{"compound": "orthorhombic CrMn2CO6", "space_group": "P2221, No. 17", "method": "ML-r2SCAN+U", "highest Γ-point LO phonon wavenumber [cm⁻¹]": 1354}